Compound & Theory & Remark & Work of adhesion W$_{ad}$ for rigid separation [J/m2] \\
\hline
ZrO$_2$/crystalline NbYN$_2$ interface & ML-r²SCAN & a learned potential made the glass & 2.60 \\
W3Ag on amorphous Al2O3 & ML-r²SCAN & a learned potential made the glass & 1.25 \\
Mn3Si on amorphous Al2O3 & ML-r²SCAN & a learned potential made the glass & 1.46 \\
Al$_2$O$_3$/SbRu interface & ML-r²SCAN & a learned potential made the glass & 0.14 \\
Ta3Sb on amorphous SiO2 & ML-r²SCAN & a learned potential made the glass & 0.45 \\
SiO$_2$/crystalline Hf$_3$MoN$_4$ interface & ML-r²SCAN & a learned potential made the glass & 0.62 \\
La3Mo on amorphous ZrO2 & ML-r²SCAN & a learned potential made the glass & 3.57 \\
ZrO$_2$/IrRu interface, with 7 interfacial O atoms per nm² & ML-r²SCAN & a learned potential made the glass & 2.02 \\